Surrogate-model predictions

{"compound": "2H-tungsten disulphide", "space_group": "P6_3/mmc", "system": "Ta_W–Be_i pair", "method": "ML-estimated HSE06", "remark": "shallow levels aren't counted", "(0/+) thermodynamic transition level above the valence band edge [eV]": 1.33}
{"compound": "monoclinic hafnia", "space_group": "P2_1/c", "system": "O_Hf–P_Hf pair", "method": "ML-estimated HSE06", "remark": "shallow levels aren't counted", "(4−/3−) thermodynamic transition level above the valence band edge [eV]": 4.65}
{"compound": "diamond-cubic germanium", "space_group": "Fd-3m", "system": "As_Ge–Ni_Ge pair", "method": "estimated HSE06", "remark": "shallow levels aren't counted", "(−/+) thermodynamic transition level above the valence band edge [eV]": 0.13}
{"compound": "cubic yttria", "system": "Ge_Y–Cu_i pair", "method": "ML-HSE06", "remark": "shallow levels aren't counted", "(4−/3−) thermodynamic transition level above the valence band edge [eV]": 5.64}
{"compound": "beta-Ga2O3", "space_group": "C2/m", "system": "Sr on Ga's site next to interstitial Fe", "method": "ML-predicted HSE06", "remark": "shallow levels aren't counted", "(−/0) thermodynamic transition level above the valence band edge [eV]": 4.05}
{"compound": "ZrSiO4", "space_group": "I41/amd", "system": "C on Zr's site next to P on Si's site", "method": "ML-estimated HSE06", "remark": "shallow levels aren't counted", "(3−/2−) thermodynamic transition level above the valence band edge [eV]": 5.43}
{"compound": "4H-silicon carbide", "system": "vanadium on the carbon site paired with manganese in an interstitial position", "method": "surrogate HSE06", "remark": "shallow levels aren't counted", "(−/0) thermodynamic transition level above the valence band edge [eV]": 2.84}
{"compound": "wurtzite GaN", "space_group": "P63mc", "system": "Y on Ga's site next to interstitial H", "method": "estimated HSE06", "remark": "shallow levels aren't counted", "(−/+) thermodynamic transition level above the valence band edge [eV]": 2.83}
{"compound": "m-zirconium dioxide", "system": "Ca_Zr–Zn_Zr pair", "method": "ML-HSE06", "remark": "shallow levels aren't counted", "(2−/−) thermodynamic transition level above the valence band edge [eV]": 1.28}
{"compound": "rutile GeO2", "space_group": "P42/mnm", "system": "Ag on Ge's site next to interstitial F", "method": "ML-estimated HSE06", "remark": "shallow levels aren't counted", "(4−/3−) thermodynamic transition level above the valence band edge [eV]": 2.66}
{"compound": "zinc blende ZnS", "space_group": "F-43m", "system": "Fe_i–H_i pair", "method": "ML-HSE06", "remark": "shallow levels aren't counted", "(0/+) thermodynamic transition level above the valence band edge [eV]": 1.91}
{"compound": "zircon-type hafnium orthosilicate", "system": "Cu_Si–Y_Hf pair", "method": "estimated HSE06", "remark": "shallow levels aren't counted", "(3−/2−) thermodynamic transition level above the valence band edge [eV]": 2.64}